| compound | space group | case | method | remark | result |
|---|---|---|---|---|---|
| NiAl/Si(110) Schottky junction, with Pt segregated at the interface | - | - | ML-r2SCAN with HSE06 band edges | this method failed a lab check | electron injection barrier 0.58 eV |
| Li4SiO4 | Cmcm | N on O's site | ML-HSE | further charges may be stable | (0/-) charge transition level above the VBM 3.20 eV |
| LaYTl2Sn2 | Cmcm | - | ML-HSE | - | predicted band gap 0.00 eV |
| K3Mg2TiMn2F15 | Imm2 | - | ML-r2SCAN+U | - | m_h* 22.7 m0 |
| amorphous Zr0.12As0.28Se0.6 | - | - | ML-r2SCAN+rVV10 | a learned potential made the glass | Young's modulus 19.4 GPa |
| Na2MnCoCl6 | Fm-3m | - | ML-r²SCAN | - | G-modulus 17.5 GPa |
| Cu3AsO4 | I-42m | - | ML-r²SCAN | - | predicted band gap 0.00 eV |
| RhTeS | P213 | Rh and Te on each other's sites, charge: 0 | ML-r²SCAN | - | site-exchange energy for two neighboring atoms 3.58 eV |
| interface of PbHfO3 with La0.5Y0.5ScO3, strained to La0.5Bi0.5ScO3 (001) | - | - | an ML model of a dielectric-dependent hybrid + spin-orbit coupling | this method failed a lab check | barrier height for holes going from the first layer to the second layer 0.78 eV |
| In5As4P | P-4m2 | - | ML-r²SCAN | - | G-modulus 30.5 GPa |
| interface of GaAsSb (Sb fraction 0.6875) with In0.4375Al0.5625As0.875Sb0.125, strained to InP (001) | - | - | ML-HSE06 + spin-orbit coupling | this method failed a lab check | barrier height for electrons going from the first layer to the second layer -0.03 eV |
| LaThCu3Ni3 | C2/m | neutral Ni vacancy, Ni-rich | ML-r²SCAN | - | E_form 0.94 eV |
| interface of β-Al1.25In0.25Ga0.5O3 with β-(Al0.125Ga0.875)2O3, strained to β-Al1.25Ga0.75O3 (010) | - | - | an ML model of a dielectric-dependent hybrid + spin-orbit coupling | this method failed a lab check | barrier height for electrons going from the first layer to the second layer -0.47 eV |
| amorphous Ti0.51Ta0.35La0.14O2.105 | - | - | ML-r2SCAN+rVV10 | a learned potential made the glass | Young's modulus 102 GPa |
| RbAsO3 | P4_2/m | - | ML-r²SCAN | - | κ_L (avg., isotopically pure, 300 K, r2SCAN-BTE) 0.81 W m-1 K-1 |
| MnNb2O7 | C2/c | - | ML-HSE | - | predicted band gap 2.85 eV |
| In16Cd7MgO32 | I-4 | - | ML-r2SCAN+U | - | predicted band gap 1.32 eV |
| Zr4Ta2C5(10-1) surface | C2/m | - | ML-r²SCAN | - | vacuum work function 3.52 eV |
| Ru | Im-3m | dilute P impurity | ML-r²SCAN | - | E_sol relative to the pure solute element -0.03 eV |
| NbSe2 | P6_3/mmc | selenium vacancy migration, ion charge: -2, path: the easiest | ML-r2SCAN+rVV10 on a learned potential's paths | - | migration barrier E_m 1.24 eV |
| TlGeS2 | Pnma | substitutional gold on the sulfur site, growth conditions giving the lowest defect formation energy | ML-r2SCAN+rVV10 with HSE06 band edges | further charges may be stable | energy of defect formation with the Fermi level at the gap centre 0.98 eV |
| amorphous Si0.73Sc0.2Mg0.07O1.83 | - | - | ML-HSE | a learned potential made the glass | predicted band gap including tail states 5.68 eV |
| KZr6Se8 | P-3 | - | ML-r²SCAN | - | bulk modulus B 71 GPa |
| Y2WO5 | Pnma | paired W-on-Y and Y-on-W antisites, charge: 0 | ML-r2SCAN+U | - | site-exchange energy for two neighboring atoms 2.84 eV |